Output of a DFT surrogate for possibly hypothetical materials.

When amorphous Al63Hf25Sr12 oxide is calculated with ML-r2SCAN+rVV10 (remark: a learned potential made the glass), the energy of formation ΔE$_f$ is -3.4 eV/atom.